Properties predicted by machine learning for known or invented materials.

- Pt2YAsN (Cmcm, No. 63), neutral As-site vacancy (V_As), As-rich chemical potentials: ML-DFT (r2SCAN) defect formation enthalpy ΔHf 1.43 eV
- V5Li7S12 (P-1, No. 2), neutral S-site vacancy (v_S), S-rich chemical potentials: ML-r2SCAN+rVV10 defect formation enthalpy ΔHf 2.01 eV
- Ta2BiO6 (P321, No. 150), neutral O-site vacancy (V_O), O-rich chemical potentials: ML-DFT (r2SCAN) defect formation enthalpy ΔHf 4.67 eV
- ordered Ti0.25Zr0.75O2 (Immm, No. 71), neutral O-site vacancy (V_O), O-rich chemical potentials: ML-DFT (r2SCAN) defect formation enthalpy ΔHf 5.85 eV
- AlGeP (P3m1, No. 156), neutral Ge-site vacancy (V_Ge), Ge-rich chemical potentials: ML-DFT (r2SCAN) defect formation enthalpy ΔHf 2.63 eV
- La4Cu6MgS10 (P-1), neutral S vacancy, S-rich: ML-r2SCANh defect formation enthalpy ΔHf 3.45 eV
- BiTi8O7 (Cmmm), neutral O vacancy, O-rich: ML-DFT (r2SCAN) defect formation enthalpy ΔHf 5.37 eV
- MgBaAsF (P4/nmm, No. 129), neutral F-site vacancy (V_F), F-rich chemical potentials: ML-DFT (r2SCAN) defect formation enthalpy ΔHf 6.37 eV
- Ni3Cr3VSc9S24 (P1, No. 1), neutral S-site vacancy (v_S), S-rich chemical potentials: ML-DFT (r2SCAN) defect formation enthalpy ΔHf 1.52 eV
- Cr3Au (Pm-3n), neutral Au vacancy, Au-rich: ML-DFT (r2SCAN) defect formation enthalpy ΔHf 2.64 eV
- PrKSeO3 (C2/m, No. 12), neutral O-site vacancy (V_O), O-rich chemical potentials: ML-DFT (r2SCAN) defect formation enthalpy ΔHf 3.06 eV
- Ir3FeLa2 (R-3m, No. 166), neutral Fe-site vacancy (V_Fe), Fe-rich chemical potentials: ML-DFT (r2SCAN) defect formation enthalpy ΔHf 1.35 eV
- Y3Pt7Si4 (C2/m), neutral Y vacancy, Y-rich: ML-DFT (r2SCAN) defect formation enthalpy ΔHf 3.91 eV
- Ba3CePu2O9 (P-3m1), neutral Pu vacancy, Pu-rich: ML-DFT (r2SCAN) defect formation enthalpy ΔHf 10.83 eV
- MgGeO3 (Cmcm, No. 63), neutral O-site vacancy (V_O), O-rich chemical potentials: ML-DFT (r2SCAN) defect formation enthalpy ΔHf 4.79 eV
- Co2Zn4Gd4CaO14 (Pnma, No. 62), neutral O-site vacancy (V_O), O-rich chemical potentials: ML-DFT (r2SCAN) defect formation enthalpy ΔHf 3.91 eV